Within ML-r2SCAN meta-GGA, Y₂CuSc₃ [Pmm2, orthorhombic] is found to have an ω_p of 2.42 eV. MgSSe (81.25% Se)/Hg₀.₃₇₅Zn₀.₆₂₅S₀.₅Te₀.₅ (substrate: InP(001)) was studied in ML-HSE06+SOC (remark: this method failed a lab check), where its valence band offset E_v(MgS₀.₁₈₇₅Se₀.₈₁₂₅) − E_v(Hg₀.₃₇₅Zn₀.₆₂₅S₀.₅Te₀.₅) equals -1.53 eV. N substituting for S in platinum disulfide [P3̄m1, trigonal] was studied in ML-HSE06 hybrid DFT (remark: further charges may be stable), where its (0/+) CTL above the VBM equals 0.01 eV. yttrium scandate/Ba₀.₅Sr₀.₅Sn₀.₂₅Ti₀.₇₅O₃ (substrate: Sr₀.₅Ca₀.₅ZrO₃(001)) was studied in an ML model of a dielectric-dependent hybrid+SOC (remark: this method failed a lab check), where its valence band offset E_v(YScO₃) − E_v(Ba₀.₅Sr₀.₅Sn₀.₂₅Ti₀.₇₅O₃) equals -0.09 eV. Within ML-r2SCAN+rVV10, a-Sn₀.₄Zn₀.₂₄In₀.₁₉Al₀.₁₇O₁.₅₈ (remark: a learned potential made the glass) is found to have a tensile modulus of 121 GPa. Within an ML model of the study of adsorption in HSE06+D4 (starting from r2SCAN's structures), the (103) face of W₂Ir₃Zn [P4/mmm, tetragonal] is found to have an adsorption energy E_ads of CO calculated using HSE06 with the D4 dispersion correction of -2.51 eV. silver bismuth selenide [R3̄m, rhombohedral] was studied in ML-G₀W₀@HSE06 with spin-orbit coupling, where its predicted energy gap equals 0.42 eV. The (001) face of TlYAc₂Se₆ [P2₁, monoclinic] was studied in ML-r2SCAN meta-GGA, where its IP equals 5.24 eV. Within ML-r2SCAN+rVV10, a-Zr₀.₄Si₀.₃Hf₀.₂₆Ta₀.₀₄O₂.₀₂ (remark: a learned potential made the glass) is found to have an energy of formation from the elements of -3.41 eV atom⁻¹. Within ML-r2SCAN meta-GGA, ORu₃Ga₄ [P4/mmm, tetragonal] is found to have an elastic shear modulus of 82 GPa. Within ML-r2SCAN+rVV10 with HSE06 band edges, 1T-TaS₂/single-layer gallium selenide (remark: this method failed a lab check) is found to have an n-type barrier height of 1.79 eV. MnSnO₄ [P4̄2₁m, tetragonal] was studied in ML-r2SCAN+U, where its E_f equals -1.87 eV atom⁻¹. Within ML-r2SCAN+rVV10, a neutral vacancy on the Se sublattice in Mg₄Se₃S [Pmn2₁, orthorhombic] (Se-rich regime) is found to have a formation energy E_f of 4.63 eV. Within an ML model of a learned potential, amorphous Ge19Te6Se75 is found to have a density of 4.10 g/cm³. FeRh₁₅O₂₄ [Pc, monoclinic] was studied in ML-r2SCAN+U, where its m_e* equals 5.5 mₑ. Ta₂₉Ti₄₇Zr₂₄ amorphous alloy was studied in ML-r2SCAN meta-GGA (remark: a learned potential made the glass; the modulus is about 15% above a fully relaxed glass's), where its tensile modulus equals 83 GPa. The (011) face of K₂SiN₂ [Ibam, orthorhombic] was studied in ML-r2SCAN meta-GGA, where its IP equals 1.82 eV. Within ML-r2SCAN+U, LaInPO [R3̄m, rhombohedral] (remark: without LO-TO splitting) is found to have a maximum zone-center phonon frequency (no LO-TO splitting) of 408 cm^-1. amorphous Zr72Si23Nb5 oxide was studied in ML-r2SCAN with HSE06's shift (remark: a learned potential made the glass; this method failed a lab check), where its predicted Tauc optical gap equals 4.88 eV. Within ML-r2SCAN+rVV10, a-Ge₂₂Sb₂₇Se₃₅Te₁₆ (remark: a learned potential made the glass) is found to have an energy of formation from the elements of -0.07 eV atom⁻¹. amorphous Co66Y18Zr16 was studied in ML-r2SCAN meta-GGA (remark: a learned potential made the glass; the modulus is about 15% above a fully relaxed glass's), where its tensile modulus equals 89 GPa. The (101̄0) face of W₂Si₃O₁₂ [P321, trigonal] (from the bulk band edges) was studied in ML-HSE06 hybrid DFT, where its IP equals 10.35 eV. fluorine in aluminum at 750 K was studied in ML-r2SCAN meta-GGA, where its free energy of grain boundary segregation equals -0.73 eV. Within ML-r2SCAN meta-GGA, the (010) face of TiNbB₃ [Cmcm, orthorhombic] is found to have a surface formation energy of 3.62 J/m2.